Read every value below as a machine-learned estimate of what the stated method would give, not as a calculation or measurement. Some random noise has been added.

The ML-r2SCAN solute segregation energy (energy with the dopant at its preferred interface site less that with it in the semiconductor) for Y5Ge3 on Si (111) with arsenic on the Si sublattice at the interface (remark: an idealized interface) is about -1.6 eV.
For a single boron atom replacing Si at the interface of SiGe (110) with an overlayer of Ni2Si (Co2Si type) (remark: an idealized interface), the segregation energy (negative when the best interface site is more stable than a site inside the semiconductor) expected from ML-r2SCAN is -0.4 eV.
Applied to beryllium at a site normally held by Si at an interface site in the a-Al0.6Hf0.4O1.7/SiGe (001) stack (remark: an idealized interface; a learned potential made the glass), ML-r2SCAN gives the interfacial dopant segregation energy as -0.3 eV.
ML-r2SCAN segregation energy (dopant energy at the best interface site minus that inside the semiconductor) for the H_i defect at the interface between Mg and Si (111) (remark: an idealized interface): -1.0 eV.
The ML-r2SCAN value of the interfacial segregation energy (energy at the preferred interface site, taking the semiconductor interior as zero) for a single oxygen interstitial at the Mo3Si (A15)/Ge (001) interface (remark: an idealized interface) is -0.3 eV.
If you need the minimum segregation energy (interface minus semiconductor interior, at the most favourable site) for titanium at an interstitial site at the boundary between Si (001) and a film of Cd (hcp) (remark: an idealized interface), ML-r2SCAN gives -0.8 eV.
Applied to one iron atom in an interstitial position located at the Si (110)/MoN boundary (remark: an idealized interface), ML-r2SCAN gives the interfacial dopant segregation energy as about -0.9 eV.
For boron on the Ge sublattice where YGe meets Ge (001) (remark: an idealized interface), ML-r2SCAN gives the segregation energy (negative when the best interface site is more stable than a site inside the semiconductor) as -0.9 eV.
For a system consisting of a single scandium interstitial sitting between the a-Y2O3 film and the Si (001) surface (remark: an idealized interface; a learned potential made the glass), the ML-r2SCAN dopant segregation energy (best interface site relative to the semiconductor interior, negative if the interface is preferred) is about -3.2 eV.
Applied to a single magnesium atom replacing Si at the plane of contact between ZrW2 (relaxed from COD 1540828) and Si (001) (remark: an idealized interface), ML-r2SCAN gives the segregation energy (dopant energy at the best interface site minus that inside the semiconductor) as -2.9 eV.
Here the interface segregation energy (lowest-energy interface site minus semiconductor bulk site) for beryllium at a site normally held by Si in the interfacial region of V3Ge/Si (111) (remark: an idealized interface) is given by ML-r2SCAN as -2.6 eV.
Modelling a single zinc interstitial located at the Si (001)/Er5Si3 boundary (remark: an idealized interface) with ML-r2SCAN, one finds that the segregation energy (dopant energy at the best interface site minus that inside the semiconductor) is -2.3 eV.
